NiW₄C₂ [Cmcm]
functional: ML-r2SCAN meta-GGA
electronic density of states at the Fermi level N(E_F): 0.47 per eV per atom

La2Mg6Hg2GeP10 [Pnma], at 300 K
functional: ML-r2SCAN meta-GGA
percent 4-phonon contribution to τ⁻¹ of heat-carrying phonons: 9